HgC₃NH₄Br₂ (P1̄) by ML-r²SCAN and r²SCAN+rVV10 -> electronic part of the relative permittivity (ε_el) 3.44
GeNi₂Ti (P6₃/mmc) by ML-r2SCAN -> bulk modulus B 188 GPa
(0001)-oriented Al₃MnPd₄ surface (R3̄m) by an ML model of the study of adsorption in HSE06+D4 (starting from r²SCAN's structures) -> HSE06+D4 adsorption energy of chlorine -1.65 eV
KInTeO (P-1), (011) surface by ML-r²SCAN+rVV10 -> surface energy γ 0.36 J m-2
HfSn15H64 (P1), (010) surface, from the bulk band edges by ML-r2SCAN -> ionisation energy 7.21 eV
Ga₅Mg₂Rh₃ (R3̄m) by ML-r2SCAN -> bulk modulus B 126 GPa
non-crystalline arsenic-antimony-tellurium-selenium (41 at.% As, 14 at.% Sb, 32 at.% Te and 13 at.% Se) by an ML model of a learned potential -> mass density (ρ) 5.25 g/cm^3
amorphous SiO₂/HfO₂ with a mixed-oxide dipole layer (75% Ba, 25% Ca) by ML-r2SCAN (remark: a learned potential made the glass; this method failed a lab check; the HfO2 is largely crystalline) -> threshold-voltage change (ΔV_TH) -1.278 V